Approximate values from a learned model for real and hypothetical materials.

ML-HSE06 run on triclinic Sr6Ta3Tl3SiO20 (P-1) finished: predicted minimum direct band gap with spin-orbit coupling = 3.1 eV
ML-GW (G₀W₀@r²SCAN) run on Mg2BPN4 (Pmn21) finished: predicted minimum direct band gap with spin-orbit coupling = 5.9 eV
ML-HSE06 run on rhombohedral Li2CdCaBr6 (R-3) finished: predicted minimum direct band gap with spin-orbit coupling = 4.6 eV
ML-HSE06 run on Sb3AsS6 (P21/m) finished: predicted minimum direct band gap with spin-orbit coupling = 0.9 eV